Estimated by a model fitted to DFT

Calculations on P6/mmm MgB2(0001) on Pm-3m PdCu3(100) with ML-predicted r2SCAN+rVV10 yield a separation work of 4.16 J/m².
With ML-predicted r2SCAN+rVV10, we obtain for lithium(111) on top of tin tungstate (010) (remark: this method failed a lab check: work of separation) a separation work of 2.16 J/m².
Calculations on lead(111) bonded to molybdenum dioxide (−101) with ML-predicted r2SCAN+rVV10 (remark: this method has passed no lab check, and failed one on pairs that react) yield an ideal work of separation (W_sep) of 0.57 J/m².
With ML-predicted r2SCAN+rVV10, we obtain for lithium zinc phosphide (110) on top of yttrium scandate (100) a separation work of 1.42 J/m².
Calculations on Cu(001) on InTaO4(010) (wolframite structure) with ML-predicted r2SCAN+rVV10 (remark: this method failed a lab check: a work of adhesion's change between two substrates) yield an ideal work of separation (W_sep) of 1.47 J/m².
Calculations on P4/mmm TiAlN2(001) [rock salt (100)] on R3c LiTaO3(11-20) with ML-predicted r2SCAN+rVV10 (remark: this method failed a lab check: work of separation) yield a separation work of 2.7 J/m².
With ML-predicted r2SCAN+rVV10, we obtain for Fm-3m Pt(100) on Pnma Co2Si(101) a separation work of 4.79 J/m².
With ML-predicted r2SCAN+rVV10, we obtain for cobalt(0001) bonded to polar orthorhombic hafnia-structured zirconia(100) (remark: this method failed a lab check: a work of adhesion's change between two substrates) an ideal work of separation (W_sep) of 1.48 J/m².
With ML-predicted r2SCAN+rVV10, we obtain for Y2BiO2(001) on top of aluminum(100) a separation work of 2.2 J/m².
With ML-predicted r2SCAN+rVV10, we obtain for P4/mmm MnPt(001) on P-3m1 CaMg2Bi2(0001) (remark: this method failed a lab check: work of separation) a separation work of 1.79 J/m².
Calculations on gold(100) on top of ditantalum boride (001) with ML-predicted r2SCAN+rVV10 yield a separation work of 4.43 J/m².
With ML-predicted r2SCAN+rVV10, we obtain for magnesium(0001) bonded to vanadium carbide (110) (remark: this method has passed no lab check, and failed one on pairs that react) an ideal work of separation (W_sep) of 3.2 J/m².
With ML-predicted r2SCAN+rVV10, we obtain for nickel germanide (011) on top of TmIn3(111) a separation work of 1.98 J/m².
Calculations on Pm-3m TbMg(110) on P63/mmc Na3Sb(10-10) with ML-predicted r2SCAN+rVV10 (remark: this method failed a lab check: work of separation) yield a separation work of 0.52 J/m².
With ML-predicted r2SCAN+rVV10, we obtain for gallium telluride (20-1) on top of NaRhO2(0001) a separation work of 0.46 J/m².
Calculations on I41/amd Sn(110) on Fm-3m NaI(100) with ML-predicted r2SCAN+rVV10 (remark: this method failed a lab check: work of separation) yield a separation work of 0.24 J/m².
Calculations on CuAu3(110) on top of NbIr3(110) with ML-predicted r2SCAN+rVV10 yield a separation work of 4.55 J/m².
With ML-predicted r2SCAN+rVV10, we obtain for SrNbO3(010) on top of gallium arsenide (100) (remark: this method failed a lab check: work of separation) a separation work of 1.54 J/m².
Calculations on titanium nitride (100) on top of iron monosilicide (100) with ML-predicted r2SCAN+rVV10 (remark: this method failed a lab check: work of separation) yield a separation work of 3.36 J/m².
With ML-predicted r2SCAN+rVV10, we obtain for nickel germanide (001) on top of zirconium monotelluride (10-11) a separation work of 2.34 J/m².
With ML-predicted r2SCAN+rVV10, we obtain for P6/mmm ScB2(10-11) on Cmcm ScSi(111) a separation work of 2.77 J/m².
Calculations on silver bromide (100) on top of lanthanum indate (001) with ML-predicted r2SCAN+rVV10 yield a separation work of 0.77 J/m².
Calculations on YNi2(100) on top of MgBe2N2(0001) with ML-predicted r2SCAN+rVV10 (remark: this method failed a lab check: work of separation) yield a separation work of 1.62 J/m².
With ML-predicted r2SCAN+rVV10, we obtain for ruthenium(0001) bonded to rutile-structured titanium dioxide (101) (remark: this method failed a lab check: a work of adhesion's change between two substrates) an ideal work of separation (W_sep) of 1.73 J/m².
Calculations on I41/amd Sn(101) on Imma Zn2SnO4(010) [spinel (110)] with ML-predicted r2SCAN+rVV10 (remark: this method failed a lab check: work of separation) yield a separation work of 1.72 J/m².
Calculations on beryllium(0001) bonded to baddeleyite-structured zirconia(001) with ML-predicted r2SCAN+rVV10 (remark: this method failed a lab check: a work of adhesion's change between two substrates) yield an ideal work of separation (W_sep) of 1.56 J/m².
With ML-predicted r2SCAN+rVV10, we obtain for Pm-3m NbIr3(100) on Cmcm Pd3S(001) a separation work of 3.91 J/m².
With ML-predicted r2SCAN+rVV10, we obtain for NiSi3P4(100) on top of Sr3BiN(110) a separation work of 0.86 J/m².
With ML-predicted r2SCAN+rVV10, we obtain for BaNb4O6(001) on top of titanium monoxide (201) a separation work of 1.97 J/m².
Calculations on F-43m CdTe(110) on I4/mmm Ca4Sb2O(001) with ML-predicted r2SCAN+rVV10 yield a separation work of 0.37 J/m².
With ML-predicted r2SCAN+rVV10, we obtain for tantalum dioxide (100) on top of boron(01-12) (remark: this method failed a lab check: work of separation) a separation work of 2.9 J/m².
Calculations on TbZn(110) on top of silver(100) with ML-predicted r2SCAN+rVV10 yield a separation work of 2.21 J/m².